A fitted model's guesses for real and hypothetical materials (not first-principles results):

Within ML-r2SCAN, orthorhombic Ca8MgN4 (calcium magnesium nitride) (No. 65) is found to have an interband ε2 (5 eV) of 3.48.
Within ML-r2SCAN, tetragonal SrCa14Mg intermetallic (No. 123) is found to have an interband ε2 (5 eV) of 2.39.
Within ML-r2SCAN, tetragonal Ta4In5 intermetallic (No. 139) is found to have an interband ε2 (5 eV) of 12.7.
Within ML-r2SCAN, rhombohedral Ti3MgTe (titanium magnesium telluride) (No. 167) is found to have an interband ε2 (5 eV) of 7.42.
Within ML-r2SCAN, tetragonal MgPtSn2 intermetallic (No. 139) is found to have an interband ε2 (5 eV) of 5.91.
Within ML-r2SCAN, Sr2Pd5In4 (Fmmm) is found to have an interband ε2 (5 eV) of 4.73.
Within ML-r2SCAN, rhombohedral Sc8CAl3O3 (No. 166) is found to have an interband ε2 (5 eV) of 6.54.
tetragonal LuSc21Pd7Pt3Au35 (No. 99) was studied in ML-r2SCAN, where its interband ε2 (5 eV) equals 8.9.
rhombohedral CaMgPd4Al2 intermetallic (No. 166) was studied in ML-r2SCAN, where its interband ε2 (5 eV) equals 4.82.
Li5SbTe5 (C2/m) was studied in ML-r²SCAN+rVV10, where its interband ε2 (5 eV) equals 7.38.
tetragonal Sc8Ir intermetallic (No. 139) was studied in ML-r2SCAN, where its interband ε2 (5 eV) equals 5.95.
Within ML-r2SCAN, La3Cu11 (Immm) is found to have an interband ε2 (5 eV) of 6.55.
Within ML-r2SCAN, tetragonal VBeCuGe (vanadium beryllium copper germanide) (No. 119) is found to have an interband ε2 (5 eV) of 12.3.
tetragonal Sc3LaZn4 intermetallic (No. 123) was studied in ML-r2SCAN, where its interband ε2 (5 eV) equals 6.43.
Within ML-r²SCAN+rVV10, tetragonal Sr2CaPt3Bi4 intermetallic (No. 115) is found to have an interband ε2 (5 eV) of 7.55.
Within ML-r2SCAN, Sc6Ga4Ni7Ge4Pt7 (C2/m) is found to have an interband ε2 (5 eV) of 8.6.
tetragonal ZrNi2ZnAl4 intermetallic (No. 139) was studied in ML-r2SCAN, where its interband ε2 (5 eV) equals 11.4.
tetragonal V2WRh intermetallic (No. 123) was studied in ML-r2SCAN, where its interband ε2 (5 eV) equals 13.5.
monoclinic Sc2U2GeC3 (No. 12) was studied in ML-r2SCAN, where its interband ε2 (5 eV) equals 9.2.
Within ML-r2SCAN, hexagonal MnCu6AsAu5 (No. 191) is found to have an interband ε2 (5 eV) of 5.69.
Within ML-r2SCAN, hexagonal Mg4Ir2InAl intermetallic (No. 187) is found to have an interband ε2 (5 eV) of 6.37.
Within ML-r2SCAN, tetragonal Ta4Ti24Al3Au intermetallic (No. 83) is found to have an interband ε2 (5 eV) of 7.66.
Within ML-r2SCAN, La2Ti3GaSi4 (P-4m2) is found to have an interband ε2 (5 eV) of 10.8.
orthorhombic Y4Pt3Co intermetallic (No. 25) was studied in ML-r2SCAN, where its interband ε2 (5 eV) equals 7.30.
Within ML-r²SCAN+rVV10, hexagonal BaTl2InSn3Te8 (No. 187) is found to have an interband ε2 (5 eV) of 7.06.
Within ML-r2SCAN, Nb3Co3Re2Sb3 (Pc) is found to have an interband ε2 (5 eV) of 12.3.
Within ML-r2SCAN, InRh4 (I4/mmm) is found to have an interband ε2 (5 eV) of 5.72.
Within ML-r2SCAN, Zr4SnSiC2 (P-6m2) is found to have an interband ε2 (5 eV) of 9.6.
PdPt8Cu2 (C2/m) was studied in ML-r2SCAN, where its interband ε2 (5 eV) equals 4.66.
Within ML-r2SCAN, tetragonal Zr2CuAu intermetallic (No. 139) is found to have an interband ε2 (5 eV) of 8.9.
Within ML-r2SCAN, EuAl3 (P63/mmc) is found to have an interband ε2 (5 eV) of 6.74.
rhombohedral Sc3Ni8Zn intermetallic (No. 160) was studied in ML-r2SCAN, where its interband ε2 (5 eV) equals 8.19.